# Machine-learning estimates for possibly hypothetical materials (not simulated directly)

With ML-DFT (r2SCAN), we obtain for the v_{O}[0] defect in Lu4BaO7 (P63/m) (O-rich) a defect formation enthalpy ΔH_f of 6.70 eV.
With ML-DFT (r2SCAN), we obtain for the v_{O}[0] defect in Sr7HfB6O18 (R-3) (O-rich) a defect formation enthalpy ΔH_f of 6.28 eV.
With ML-DFT (r2SCAN), we obtain for the v_{In}[0] defect in Ga2In6Pd (Amm2) (In-rich) a defect formation enthalpy ΔH_f of 0.36 eV.
Calculations on the v_{Se}[0] defect in SnY2BaSe6 (Ima2) (Se-rich) with ML-r2SCAN+rVV10 yield a defect formation enthalpy ΔH_f of 1.24 eV.
Calculations on the v_{Fe}[0] defect in Au3Fe2Ge3 (P21/c) (Fe-rich) with ML-DFT (r2SCAN) yield a defect formation enthalpy ΔH_f of 0.42 eV.
With ML-r2SCANh, we obtain for the v_{B}[0] defect in hafnium monoboride (Fm-3m) (B-rich) a defect formation enthalpy ΔH_f of 0.97 eV.
With ML-DFT (r2SCAN), we obtain for the v_{N}[0] defect in Be5ZnN4 (Pmmn) (N-rich) a defect formation enthalpy ΔH_f of 4.24 eV.
With ML-DFT (r2SCAN), we obtain for the v_{O}[0] defect in Ta2Ti2Cu3CaO12 (Pn-3) (O-rich) a defect formation enthalpy ΔH_f of 4.78 eV.